Estimates for ideal, clean interfaces

Q: What does ML-r2SCAN+rVV10 give for the tetragonal InPS4(100)/hexagonal indium nitride (11-20) interface?
A: The work of separation per unit area is 0.71 J m⁻².

Task: estimate the ML-r2SCAN+rVV10 result for the tetragonal zirconium trialuminide (001)/cubic cobalt aluminide (110) interface.
Answer: work of separation per unit area 3.57 J m⁻²

Task: estimate the ML-r2SCAN+rVV10 result for the cubic nickel(110)/cubic V3Sb(110) interface.
Answer: work of separation per unit area 5.39 J m⁻²

Task: estimate the ML-r2SCAN+rVV10 result for the tetragonal tetrapalladium sulfide (110)/orthorhombic Gd3GaO6(110) interface (remark: this method failed a lab check: work of separation).
Answer: work of separation per unit area 1.9 J m⁻²

Q: What does ML-r2SCAN+rVV10 give for the monoclinic Bi2In4S9(001)/tetragonal Sr2ZnN2(001) interface?
A: The work of separation per unit area is 1.04 J m⁻².

Task: estimate the ML-r2SCAN+rVV10 result for P-4m2 AlInP2(100) [zincblende (110)] on P-42m AgIn5Se8(001).
Answer: work of separation per unit area 0.35 J m⁻²

Q: What does ML-r2SCAN+rVV10 give for the tetragonal InGaP2(100) [zincblende (110)]/rhombohedral potassium bismuth sulfide (10-14) interface?
A: The work of separation per unit area is 0.65 J m⁻².

Q: What does ML-r2SCAN+rVV10 give for the orthorhombic cobalt monoboride (110)/cubic holmium monotelluride (100) interface?
A: The work of separation per unit area is 2.3 J m⁻².

Q: What does ML-r2SCAN+rVV10 give for the cubic TmIn3(100)/monoclinic yttrium disilicate (110) interface (remark: this method failed a lab check: work of separation)?
A: The work of separation per unit area is 1.12 J m⁻².

Q: What does ML-r2SCAN+rVV10 give for the cubic niobium(110)/cubic PtAl(111) interface?
A: The work of separation per unit area is 4.26 J m⁻².

Task: estimate the ML-r2SCAN+rVV10 result for Fm-3m Yb(111) on I4/mcm W5Si3(110).
Answer: work of separation per unit area 2.68 J m⁻²

Q: What does ML-r2SCAN+rVV10 give for the tetragonal barium calcium tungstate (110)/tetragonal InGaAs2(100) [zincblende (110)] interface?
A: The work of separation per unit area is 0.77 J m⁻².

Task: estimate the ML-r2SCAN+rVV10 result for the tetragonal protactinium(101)/cubic gold(100) interface.
Answer: work of separation per unit area 3.98 J m⁻²

Task: estimate the ML-r2SCAN+rVV10 result for the cubic TiRu(111)/hexagonal rhenium(10-11) interface.
Answer: work of separation per unit area 4.98 J m⁻²

Q: What does ML-r2SCAN+rVV10 give for the tetragonal Mo3B2(201)/cubic aluminum antimonide (110) interface (remark: this method failed a lab check: work of separation)?
A: The work of separation per unit area is 2.16 J m⁻².

Q: What does ML-r2SCAN+rVV10 give for the orthorhombic SrSn(111)/cubic niobium(100) interface?
A: The work of separation per unit area is 2.44 J m⁻².

Q: What does ML-r2SCAN+rVV10 give for P63/mmc Co(10-11) on P-3m1 Mg3Nb6O11(0001) (remark: this method failed a lab check: work of separation)?
A: The work of separation per unit area is 1.36 J m⁻².

Q: What does ML-r2SCAN+rVV10 give for the orthorhombic dimolybdenum carbide (101)/tetragonal TiAlN2(001) [rock salt (100)] interface?
A: The work of separation per unit area is 4.04 J m⁻².

Q: What does ML-r2SCAN+rVV10 give for the hexagonal cadmium selenide (11-20)/silica(110) [I-42d] interface?
A: The work of separation per unit area is 0.58 J m⁻².

Task: estimate the ML-r2SCAN+rVV10 result for the tetragonal magnesium fluoride (101)/orthorhombic AlO2H(100) interface.
Answer: work of separation per unit area 1.75 J m⁻²

Task: estimate the ML-r2SCAN+rVV10 result for the cubic YAg(100)/cubic calcium telluride (100) interface (remark: this method failed a lab check: work of separation).
Answer: work of separation per unit area 1 J m⁻²

Task: estimate the ML-r2SCAN+rVV10 result for R-3m Bi4Se3(0001) on P213 RhSi(111).
Answer: work of separation per unit area 1.45 J m⁻²

Q: What does ML-r2SCAN+rVV10 give for the monoclinic Nb6C5(11-1)/hexagonal titanium(10-10) interface?
A: The work of separation per unit area is 5.31 J m⁻².

Task: estimate the ML-r2SCAN+rVV10 result for the hexagonal ruthenium(10-10)/monoclinic Ni3Sn4(100) interface.
Answer: work of separation per unit area 3.7 J m⁻²

Q: What does ML-r2SCAN+rVV10 give for the cubic rubidium oxide (110)/tetragonal copper gallium diselenide (110) interface?
A: The work of separation per unit area is 1.11 J m⁻².

Q: What does ML-r2SCAN+rVV10 give for I4/mmm WSi2(110) on P21/m Ir4Si5(001)?
A: The work of separation per unit area is 3.49 J m⁻².

Task: estimate the ML-r2SCAN+rVV10 result for the interface between nickel(001) and rock salt-structured tantalum carbide (110) (remark: this method has passed no lab check, and failed one on pairs that react).
Answer: interface separation energy 4.76 J m⁻²

Q: What does ML-r2SCAN+rVV10 give for the trigonal hafnium ditelluride (0001)/hexagonal molybdenum diselenide (0001) interface (remark: this method failed a lab check: work of separation)?
A: The work of separation per unit area is 0.3 J m⁻².

Q: What does ML-r2SCAN+rVV10 give for the hexagonal ruthenium(10-10)/cubic YbIn(110) interface?
A: The work of separation per unit area is 3.43 J m⁻².

Task: estimate the ML-r2SCAN+rVV10 result for the cubic yttrium antimonide (100)/cubic yttrium phosphide (100) interface.
Answer: work of separation per unit area 0.7 J m⁻²

Q: What does ML-r2SCAN+rVV10 give for the tetragonal Ca4Sb2O(001)/cubic ceria(111) interface?
A: The work of separation per unit area is 0.93 J m⁻².

Q: What does ML-r2SCAN+rVV10 give for P63mc CdSe(11-20) on P-3m1 Sm2O2S(0001)?
A: The work of separation per unit area is 0.58 J m⁻².